Machine-learning estimates for known or invented materials

We ran ML-HSE06 on a-Si₀.₄₈Al₀.₄₄Sc₀.₀₈O₁.₇₄ (remark: a learned potential made the glass) and found that its predicted band gap including tail states is 5.65 eV.

We ran ML-r2SCAN on amorphous silicon lanthanum oxynitride (Si₀.₅La₀.₅O₁.₁₂₆N₀.₄₁₆) (remark: a learned potential made the glass) and found that its predicted band gap including tail states is 3.28 eV.

When amorphous silicon magnesium oxynitride (Si₀.₉₅Mg₀.₀₅O₁.₆₁₉N₀.₂₂₁) is calculated with ML-r2SCAN (remark: a learned potential made the glass), the predicted band gap including tail states is 4.13 eV.

When amorphous Ge20Si12As4Se39Te25 is calculated with ML-HSE06 (remark: a learned potential made the glass), the predicted band gap excluding tail states is 1.83 eV.

When amorphous Ga₀.₆₇Ge₀.₃₃ alloy is calculated with ML-r2SCAN+D3 (remark: a learned potential made the glass), the predicted band gap excluding tail states is 1.59 eV.

We ran ML-r2SCAN on amorphous Al42Si38Y20 oxynitride with 29% N (remark: a learned potential made the glass) and found that its predicted band gap including tail states is 3.48 eV.

When amorphous titanium silicon yttrium oxynitride (Ti₀.₄₄Si₀.₄₃Y₀.₁₃O₁.₄₈N₀.₃₀₃) is calculated with ML-HSE06 (remark: a learned potential made the glass), the predicted band gap including tail states is 3.43 eV.

When amorphous La50Al50 oxynitride with 27% N is calculated with ML-r2SCAN (remark: a learned potential made the glass), the predicted band gap including tail states is 2.80 eV.